About these data: all values are estimated by a machine-learned model of the named method and are neither calculated nor measured. Some random noise has been added.

Estimated r²SCAN work of adhesion (energy per area to part the interface into relaxed surfaces, leaving the impurity where the energy is lower) for TiAl(101) on ZrO2-terminated cubic perovskite-type BaZrO3(001) with Cr at 0.96 monolayer coverage trapped beneath the film (remark: not checked against measurements): 1.8 J m-2.
Note that the estimated r2SCAN+rVV10 relaxed work of separation (impurity left on the energetically preferred surface) for Ru(0001)/BaO-terminated cubic perovskite-type BaSnO3(001) with 7.9 Zr atoms per square nanometre between film and substrate (remark: this method failed a lab check: a work of adhesion's change between two substrates) is 2.1 J m-2.
Estimated r²SCAN predicts the relaxed film-substrate work of separation for Pt(001) bonded to HfO2(101) (tetragonal zirconia type) with B at an areal density of 4.5 nm^-2 in between (remark: not checked against measurements) to be about 1.0 J m-2.
Estimated r2SCAN+rVV10 puts the work of separation (relaxed separated slabs minus the joined interface, per unit area, with the impurity on its preferred side) for the Cu(111)/shcherbinaite-type V2O5(001) boundary decorated with B at a coverage of 3/4 ML (remark: this method failed a lab check: a work of adhesion's change between two substrates) at 1.84 J m-2.
For Al(111) on C49-type HfSi2(101) with P at a coverage of 0.85 ML between them (remark: this method has passed no lab check, and failed one on pairs that react), the estimated r2SCAN+rVV10 work of separation is 1.7 J m-2.
The estimated r²SCAN prediction for the relaxed adhesion energy (work per area to split the interface, minimized over which surface keeps the impurity) of FeB-type HfSi(111) coated with Zn(0001), with S at 1/4 monolayer coverage at the boundary (remark: not checked against measurements) is 0.7 J m-2.
Property: relaxed film-substrate work of separation; system: Ni(001) on HfO2(001) (baddeleyite type) with Ti at a coverage of 0.56 ML trapped beneath the film (remark: this method failed a lab check: a work of adhesion's change between two substrates); estimated r2SCAN+rVV10 value: 3.3 J m-2.
Evaluating the relaxed work of separation for a layer of Sn(100) on a substrate of Mo-terminated CuAl2-type Mo2B(001) with C at an areal density of 9.3 nm^-2 sandwiched between them (remark: this method has passed no lab check, and failed one on pairs that react) with estimated r2SCAN+rVV10 gives 0.9 J m-2.
For a system consisting of Tl(0001)/TaN-terminated TaN(11-21) (ε-TaN type) with 1.9 atoms/nm² of Mg between film and substrate (remark: not checked against measurements), the estimated r²SCAN film-substrate work of separation (including relaxation, with the impurity remaining on the surface where it is more stable) is 0.88 J m-2.
The estimated r²SCAN data give the film-substrate work of separation (including relaxation, with the impurity remaining on the surface where it is more stable) for an overlayer of Cu3Au(111) on rhombohedral trifluoride-type AlF3(10-10) with F at 0.15 monolayer coverage at the buried interface (remark: not checked against measurements) as about 0.60 J m-2.
